Estimates, from a fitted model

# ML-estimated formation enthalpy [eV per atom]; ML-estimated highest optical phonon frequency [cm-1]
ScAsO₄ (I4₁/amd, tetragonal) = -2.58 924
PtBr4 = -0.36 250
HfZn₂Sn₂ (P4/nmm, tetragonal) = -0.26 207
Ce₂S₁₇ (R-3m, rhombohedral) = -0.71 525
SmClSe = -2.36 232
LaN₅Hf₃ (P2₁2₁2₁, orthorhombic) = -1.86 741
Cr1.18Bi0.8Se3 = -0.55 258
CoBrO = -0.91 628
K₃BiCl₆ = -1.73 254
Tb₂YAgTe₃S₂ = -1.61 256
Y₆ZnTeS₉ = -2.13 367
BaHfF₆ = -4.14 577
Sb₂CrO₆ = -1.80 793
K₃HgCl₄ = -1.83 175
Ni₀.₁Pt₀.₉Pb = -0.30 180
Ga₆Pd = -0.26 241